Learned estimates of DFT results for known or invented materials (not first-principles results)

| Crystal | Symmetry | Functional | Predicted direct band gap [eV] |
|---|---|---|---|
| Ba2SrSeO6 | Fm-3m | ML-r²SCAN+rVV10 | 3.42 |
| Cd3Bi2P4 | P31m | ML-r²SCAN+rVV10 | 0.65 |
| K2Mg4V4O15 | C2/c | ML-HSE06 | 4.90 |
| copper hafnium sulfide (Cu$_{4}$Hf$_{7}$S$_{16}$) | R3m, No. 160 | ML-r²SCAN | 0.59 |